Surrogate-model predictions

Gd$_3$BiO$_3$ (100)/NaBr (100) stack
functional: ML-predicted r2SCAN+rVV10
work of separation: 0.3 J/m²

Pd$_3$S (110)/CoAl (110) stack
functional: ML-predicted r2SCAN+rVV10
work of separation: 3.1 J/m²

Ag (001) on Si-terminated Ti$_3$SiC$_2$ (0001)
functional: ML-predicted r2SCAN+rVV10
remark: this method has passed no lab check, and failed one on pairs that react
work of separation: 2.3 J/m²

HfN (100)/MoSi$_2$ (110) stack
functional: ML-predicted r2SCAN+rVV10
work of separation: 2.6 J/m²

I4mm BaSrTi2O6(110) [perovskite (100)] on Pnma SrZrO3(010)
functional: ML-predicted r2SCAN+rVV10
work of separation: 3.1 J/m²

Nb$_5$Ge$_3$ (110)/CuInTe$_2$ (110) stack
functional: ML-predicted r2SCAN+rVV10
remark: this method failed a lab check: work of separation
work of separation: 2.3 J/m²

Pt$_3$Ge$_2$ (101)/Nb$_3$Ge (100) stack
functional: ML-predicted r2SCAN+rVV10
work of separation: 4 J/m²

TiN (001) on B-terminated MoB$_2$ (0001)
functional: ML-predicted r2SCAN+rVV10
remark: this method has passed no lab check, and failed one on pairs that react
work of separation: 2.2 J/m²

HfTe$_2$ (0001)/YZn (100) stack
functional: ML-predicted r2SCAN+rVV10
work of separation: 1.6 J/m²

Fm-3m Ca(100) on Fm-3m ThN(100)
functional: ML-predicted r2SCAN+rVV10
work of separation: 1.1 J/m²

ZrSiSe (001)/PdHg (101) stack
functional: ML-predicted r2SCAN+rVV10
work of separation: 0.7 J/m²

Pm-3m RbCaF3(110) on P63/mmc GaS(0001)
functional: ML-predicted r2SCAN+rVV10
work of separation: 0.3 J/m²

CaSO$_4$ (100)/Mg$_2$Si (110) stack
functional: ML-predicted r2SCAN+rVV10
work of separation: 0.7 J/m²

NiGe (001)/ZrGe (001) stack
functional: ML-predicted r2SCAN+rVV10
work of separation: 2.1 J/m²

TaSi$_2$ (10-10)/Y$_4$C$_5$ (010) stack
functional: ML-predicted r2SCAN+rVV10
work of separation: 3.6 J/m²

Co$_2$AlSi$_2$ (0001)/WP$_2$ (111) stack
functional: ML-predicted r2SCAN+rVV10
work of separation: 2.4 J/m²

Ag$_2$F (10-10)/CsICl$_2$ (11-20) stack
functional: ML-predicted r2SCAN+rVV10
remark: this method failed a lab check: work of separation
work of separation: 0.4 J/m²

Fd-3m LaRu2(110) on R3m BaTiO3(11-20)
functional: ML-predicted r2SCAN+rVV10
remark: this method failed a lab check: work of separation
work of separation: 1.9 J/m²

Pb (111)/SrMg$_2$Sb$_2$ (10-11) stack
functional: ML-predicted r2SCAN+rVV10
remark: this method failed a lab check: work of separation
work of separation: 0.6 J/m²

Pm-3n Nb3Sn(110) on I-4 Cu2ZnSnS4(001)
functional: ML-predicted r2SCAN+rVV10
remark: this method failed a lab check: work of separation
work of separation: 3.7 J/m²

LiGa (110)/Nb$_2$O$_5$ (100) stack
functional: ML-predicted r2SCAN+rVV10
remark: this method failed a lab check: work of separation
work of separation: 1.4 J/m²

NdN (100)/CsS (011) stack
functional: ML-predicted r2SCAN+rVV10
work of separation: 0.4 J/m²

Ba$_2$SnO$_4$ (001)/RbYS$_2$ (0001) stack
functional: ML-predicted r2SCAN+rVV10
work of separation: 0.2 J/m²

Zr$_2$InN (0001)/AcH$_2$ (111) stack
functional: ML-predicted r2SCAN+rVV10
work of separation: 1.9 J/m²